Estimated by a model fitted to DFT

When Pd(001) on Ca-ended CaSnO3(010) (orthorhombic perovskite structure) is calculated with ML-predicted r2SCAN+rVV10 (remark: this method failed a lab check: a work of adhesion's change between two substrates), the W_sep is 1.22 J/m².
When the monoclinic TaSb2(10-1)/cubic Yb(100) interface is calculated with ML-predicted r2SCAN+rVV10, the W_sep is 2.08 J/m².
We ran ML-predicted r2SCAN+rVV10 on the monoclinic Pd5B2(100)/orthorhombic NiGe(001) interface and found that its W_sep is 3.07 J/m².
We ran ML-predicted r2SCAN+rVV10 on the orthorhombic NbB(001)/tetragonal La2O2Te(101) interface (remark: this method failed a lab check: work of separation) and found that its W_sep is 1.37 J/m².
We ran ML-predicted r2SCAN+rVV10 on Pa-3 PdAs2(110) on Pmc21 ScAlN2(010) [wurtzite (10-10)] (remark: this method failed a lab check: work of separation) and found that its W_sep is 1.84 J/m².
We ran ML-predicted r2SCAN+rVV10 on Pm-3n Mo3Si(111) on Pna21 ZnCl2(110) (remark: this method failed a lab check: work of separation) and found that its W_sep is 1.48 J/m².
When the tetragonal HfSiS(001)/tetragonal Mo2B(101) interface is calculated with ML-predicted r2SCAN+rVV10, the W_sep is 2.29 J/m².
When the orthorhombic Pt2Ge3(100)/perovskite SrBiO3(011) interface is calculated with ML-predicted r2SCAN+rVV10 (remark: this method failed a lab check: work of separation), the W_sep is 1.58 J/m².
When the cubic RuAl(110)/tetragonal CoPt(001) interface is calculated with ML-predicted r2SCAN+rVV10, the W_sep is 4.21 J/m².
We ran ML-predicted r2SCAN+rVV10 on I4/mmm Ba2ZrO4(001) on I4/mmm Ca4Bi2O(001) and found that its W_sep is 0.63 J/m².
When the cubic CdS(111)A/rhombohedral Bi2Se3(0001) interface is calculated with ML-predicted r2SCAN+rVV10, the W_sep is 0.35 J/m².
When the Sn-ended SrSnO3(010) (orthorhombic perovskite structure)–Li(110) interface is calculated with ML-predicted r2SCAN+rVV10 (remark: this method failed a lab check: a work of adhesion's change between two substrates), the W_sep is 3.09 J/m².
When the cubic VH2(110)/tetragonal InGaP2(001) [zincblende (100)] interface is calculated with ML-predicted r2SCAN+rVV10 (remark: this method failed a lab check: work of separation), the W_sep is 1.76 J/m².
When the cubic FeNi3(111)/rhombohedral Bi2Te3(0001) interface is calculated with ML-predicted r2SCAN+rVV10 (remark: this method failed a lab check: work of separation), the W_sep is 1.45 J/m².
When the tetragonal Ta2Ni(211)/tetragonal Ni2B(101) interface is calculated with ML-predicted r2SCAN+rVV10, the W_sep is 5.07 J/m².
When Pnma PdSi(011) on Pm-3m TbZn(100) is calculated with ML-predicted r2SCAN+rVV10, the W_sep is 3.28 J/m².
We ran ML-predicted r2SCAN+rVV10 on Pnma TiB(101) on Pm-3m LaMg(110) and found that its W_sep is 2.84 J/m².
When the Ti-ended Ti3AlC2(0001) (312 MAX structure)–Zn(0001) interface is calculated with ML-predicted r2SCAN+rVV10 (remark: this method has passed no lab check, and failed one on pairs that react), the W_sep is 3.39 J/m².
We ran ML-predicted r2SCAN+rVV10 on the hexagonal NbAu2(10-10)/orthorhombic PtF4(010) interface (remark: this method failed a lab check: work of separation) and found that its W_sep is 5.32 J/m².
When the orthorhombic Cu2GeTe3(010)/cubic KCl(100) interface is calculated with ML-predicted r2SCAN+rVV10 (remark: this method failed a lab check: work of separation), the W_sep is 0.2 J/m².
When the fluorite-type NiSi2(111)/monoclinic CoGe(100) interface is calculated with ML-predicted r2SCAN+rVV10, the W_sep is 2.45 J/m².
We ran ML-predicted r2SCAN+rVV10 on the trigonal Ta2C(0001)/orthorhombic BaSiO3(001) interface (remark: this method failed a lab check: work of separation) and found that its W_sep is 0.97 J/m².
We ran ML-predicted r2SCAN+rVV10 on CuZn(110) on GeO2(0001) (quartz structure) (remark: this method failed a lab check: a work of adhesion's change between two substrates) and found that its W_sep is 0.4 J/m².
When Im-3m Mo(110) on Pm-3n V3Ge(111) is calculated with ML-predicted r2SCAN+rVV10, the W_sep is 4.76 J/m².
We ran ML-predicted r2SCAN+rVV10 on the tetragonal Ta2Si(101)/hexagonal NbN(10-10) interface and found that its W_sep is 3.65 J/m².
When P63/mmc Zr2InN(0001) on I4/mcm Fe2B(211) is calculated with ML-predicted r2SCAN+rVV10, the W_sep is 4.77 J/m².
When the cubic Nb3Pt(111)/cubic FeRh(100) interface is calculated with ML-predicted r2SCAN+rVV10, the W_sep is 4.33 J/m².
When the C15 MgCu2(100)/cubic PtAl(100) interface is calculated with ML-predicted r2SCAN+rVV10, the W_sep is 3.13 J/m².
When the cubic Si(100)/orthorhombic RuGa2(111) interface is calculated with ML-predicted r2SCAN+rVV10, the W_sep is 1.97 J/m².
We ran ML-predicted r2SCAN+rVV10 on the hexagonal LaGa2(10-12)/L12 VIr3(100) interface and found that its W_sep is 3.67 J/m².
When the In2O3(110) (bixbyite structure)–Zr(0001) interface is calculated with ML-predicted r2SCAN+rVV10 (remark: this method failed a lab check: a work of adhesion's change between two substrates), the W_sep is 3.98 J/m².
We ran ML-predicted r2SCAN+rVV10 on the trigonal Li2CeP2(0001)/rhombohedral MgPSe3(0001) interface and found that its W_sep is 0.35 J/m².